{"formula": "C14H15NO5", "sg": "P1, No. 1", "xc": "ML-r2SCAN+rVV10 shifted to the HSE06 gap", "birefringence Δn at long wavelengths": 0.3}
{"formula": "Sr3Ti2O6", "sg": "Immm, No. 71", "xc": "ML-r2SCAN+U", "ΔE_f with SOC [eV per atom]": -3.2}
{"formula": "Y7Ag2Co2", "sg": "Imm2, No. 44", "xc": "ML-r2SCAN", "D(E_F) [per eV per atom]": 0.8}
{"formula": "C4Ni", "sg": "P213", "xc": "ML-r2SCAN", "elastic modulus (E) [GPa]": 143}
{"formula": "ZrNbCo", "sg": "Ima2, No. 46", "xc": "ML-r2SCAN", "real dielectric function ε_1(633 nm)": -5}
{"formula": "BaV(BO3)2", "sg": "R-3, No. 148", "xc": "ML-r2SCAN", "A_U": 4}
{"formula": "CoRh5Al4", "sg": "P4/mmm, No. 123", "xc": "ML-r2SCAN", "A_U": 0.07}
{"formula": "Zn4SCl6", "sg": "P63mc", "xc": "ML-r2SCAN+rVV10 and r2SCAN", "highest thickness coupling coefficient k_t² [%]": 0.5}